Surrogate-model predictions

Mo on Ti's site next to Sc on Ti's site in anatase TiO2 (I41/amd) was studied in ML-HSE06, where its binding energy ((Mo_Ti-Sc_Ti)^{0} formed from Mo_Ti^{+} + Sc_Ti^{-}, isolated defects minus complex) equals 0.12 eV.
Al on Ga's site next to interstitial vanadium (V, which isn't a vacancy) in β-Ga2O3 (C2/m) was studied in ML-HSE06, where its binding energy ((Al_Ga-vanadium_i)^{3+} formed from Al_Ga^{0} + vanadium_i^{3+}, isolated defects minus complex) equals 0.02 eV.
Within ML-estimated HSE06, Mg on Al's site next to Na on Al's site in α-Al2O3 (R-3c) is found to have a binding energy (n-type limit, EF = Ec, isolated defects minus complex) of -0.96 eV.
Within ML-estimated HSE06, interstitial iron next to interstitial copper in Si is found to have a binding energy ((Cu_i-Fe_i)^{2+} formed from Cu_i^{+} + Fe_i^{+}, isolated defects minus complex) of -0.13 eV.
Within ML-predicted HSE06, interstitial nickel next to substitutional potassium on the cadmium site in CdTe is found to have a binding energy (neutral defects, isolated defects minus complex) of 1.01 eV.
Substitutional yttrium on the tin site next to substitutional manganese on the tin site in rutile SnO2 was studied in ML-HSE06, where its binding energy ((Mn_Sn-Y_Sn)^{0} formed from Mn_Sn^{+} + Y_Sn^{-}, isolated defects minus complex) equals 0.87 eV.
Interstitial lithium next to substitutional potassium on the germanium site in zinc blende SiGe (an ordered alloy) was studied in ML-estimated HSE06, where its binding energy ((K_Ge-Li_i)^{-} formed from K_Ge^{2-} + Li_i^{+}, isolated defects minus complex) equals 1.13 eV.
Within ML-predicted HSE06, substitutional antimony on the carbon site next to substitutional bismuth on the carbon site in 3C-SiC (F-43m, No. 216) is found to have a binding energy ((Bi_C-Sb_C)^{2+} formed from Bi_C^{+} + Sb_C^{+}, isolated defects minus complex) of -0.68 eV.